Output of a DFT surrogate for materials that may not exist (not simulated directly):

Calculations on Ni5Co24 (space group I-43m) with ML-r2SCAN meta-GGA yield an interband ε2 averaged over 800–2500 nm of 47.7.
With ML-r2SCAN meta-GGA, we obtain for Mo3W2Sc (space group Amm2) an interband ε2 averaged over 800–2500 nm of 51.3.
Calculations on Ta4Fe5Au (space group P4/mmm) with ML-r2SCAN meta-GGA yield an interband ε2 averaged over 800–2500 nm of 44.4.
With ML-r2SCAN meta-GGA, we obtain for Ru5Ta2B2P (space group P4/mbm) an interband ε2 averaged over 800–2500 nm of 15.8.
Calculations on InTi4N2 (space group Cmcm) with ML-r2SCAN meta-GGA yield an interband ε2 averaged over 800–2500 nm of 34.0.
Calculations on Pt9Hf2Sb (space group P4/mmm) with ML-r2SCAN meta-GGA yield an interband ε2 averaged over 800–2500 nm of 26.3.
With ML-r2SCAN meta-GGA, we obtain for Cr2Al2Zr6C9 (space group Pm-3m) an interband ε2 averaged over 800–2500 nm of 26.6.
Calculations on Y5NbRu6 (space group Immm) with ML-r2SCAN meta-GGA yield an interband ε2 averaged over 800–2500 nm of 20.1.
Calculations on BaLa2Hf2SiSnIr (space group Fmmm) with ML-r2SCAN meta-GGA yield an interband ε2 averaged over 800–2500 nm of 21.8.
With ML-r2SCAN meta-GGA, we obtain for Pt2ScLaGe (space group I-4m2) an interband ε2 averaged over 800–2500 nm of 30.4.
Calculations on Ga6RhMg2 (space group P42/mnm) with ML-r2SCAN meta-GGA yield an interband ε2 averaged over 800–2500 nm of 57.2.
With ML-r2SCAN meta-GGA, we obtain for Nb5Ca2O9 (space group P4/mmm) an interband ε2 averaged over 800–2500 nm of 7.7.